Surrogate-model predictions

When a nearest-neighbor pair of an Y atom occupying a Hf site and an As_Hf substitution in monoclinic HfO2 is calculated with ML-estimated HSE06 (remark: shallow levels aren't counted), the position of the -2/-4 level above the VBM is 5.07 eV.
We ran ML-HSE06 on B on In's site next to Zr on In's site in bixbyite In2O3 (remark: shallow levels aren't counted) and found that its ε(+2/+1) − E_V is 0.42 eV.
When F on Si's site next to a vacancy of Si in 4H-SiC is calculated with estimated HSE06 (remark: shallow levels aren't counted), the location of ε(-2/-3) above the valence band edge is 2.71 eV.
We ran estimated HSE06 on Na on Ga's site next to Zn on Ga's site in zinc-blende GaAs (F-43m) (remark: shallow levels aren't counted) and found that its position of the -2/-3 level above the VBM is 0.75 eV.
When interstitial Mn immediately neighbouring interstitial Cr in hexagonal La2O3 (P-3m1) is calculated with ML-estimated HSE06 (remark: shallow levels aren't counted), the location of ε(+2/+1) above the valence band edge is 3.26 eV.
We ran ML-predicted HSE06 on C on Al's site next to Cd on Al's site in θ-Al2O3 (remark: shallow levels aren't counted) and found that its transition level above valence band (-1/-2) is 5.14 eV.
We ran surrogate HSE06 on interstitial N next to interstitial Ni in wurtzite GaN (P63mc) (remark: shallow levels aren't counted) and found that its ε(0/-1) − E_V is 2.58 eV.
We ran estimated HSE06 on a nearest-neighbor pair of a vacant In site and As replacing a P atom in zinc-blende InP (remark: shallow levels aren't counted) and found that its (-1/-2) level measured from the valence band maximum is 0.83 eV.
When the Ga_Si-Sc_Si complex in α-quartz SiO2 is calculated with ML-predicted HSE06 (remark: shallow levels aren't counted), the +1/0 thermodynamic level (from VBM) is 0.53 eV.
When one P atom in place of a host O atom immediately neighbouring Na at an interstitial site in Hf0.5Zr0.5O2 in hafnia's polar orthorhombic form, with Hf and Zr in alternate (001) planes is calculated with estimated HSE06 (remark: shallow levels aren't counted), the transition level above valence band (+8/+6) is 1.21 eV.
We ran surrogate HSE06 on a phosphorus atom occupying an aluminum site next to tungsten substituting for aluminum in wurtzite AlN (remark: shallow levels aren't counted) and found that its thermodynamic -1/-2 level above the valence band is 4.95 eV.
We ran ML-HSE06 on the Mn_Si-Nb_Hf pair in hafnon (HfSiO4) (remark: shallow levels aren't counted) and found that its ε(-3/-4) referenced to the valence band edge is 6.89 eV.
We ran surrogate HSE06 on one Sr atom in place of a host Si atom as a nearest neighbour of the B-on-Si substitution in beta-Si3N4 (remark: shallow levels aren't counted) and found that its transition level above valence band (-2/-3) is 3.2 eV.
When the Ge-on-Zn substitution directly beside the O_i defect in InGaZnO4 (P2/m) (an ordered alloy) is calculated with estimated HSE06 (remark: shallow levels aren't counted), the energy of the +2/0 transition above the valence band top is 1.84 eV.
We ran ML-estimated HSE06 on a nearest-neighbor pair of a lanthanum atom occupying a zirconium site and an iron atom occupying a zirconium site in m-ZrO2 (remark: shallow levels aren't counted) and found that its E(-1/-2) − E_VBM is 1.71 eV.
We ran ML-predicted HSE06 on P on Ge's site next to interstitial Li in diamond-cubic Ge (Fd-3m) (remark: shallow levels aren't counted) and found that its ε(+2/0) above the valence band maximum is 0.55 eV.